Surrogate-model predictions for materials that may not exist

1L-GeSe contacted by Ga(010)
functional: ML-r2SCAN+rVV10 with HSE06 band edges
remark: this method failed a lab check
n-SBH: 0.94 eV

β-Ga2O3/β-AlIn0.25Ga0.75O3 heterojunction, coherently strained to (010)-oriented β-Al1.5Ga0.5O3
functional: an ML model of a dielectric-dependent hybrid + spin-orbit coupling
remark: this method failed a lab check
conduction band lineup (second layer measured from the first layer): 0.61 eV

Ca0.5Pb0.5SnO3/Sr0.5Pb0.5TiO3 heterojunction, coherently strained to (001)-oriented SrHfO3
functional: an ML model of a dielectric-dependent hybrid + spin-orbit coupling
remark: this method failed a lab check
conduction band lineup (second layer measured from the first layer): -0.32 eV

Al4CdP2SeN2 (P-1, No. 2), selenium antisite on the nitrogen site
functional: ML-r2SCAN with HSE06 band edges
remark: further charges may be stable
(+/0) donor level above the valence band: 2.57 eV